Surrogate-model predictions

ML-estimated r2SCAN+rVV10 run on GaN(10−10) (wurtzite type) with a Sc(0001) overlayer (remark: this method failed its lab check) finished: work of separation (WoS) = 3.14 J/m^2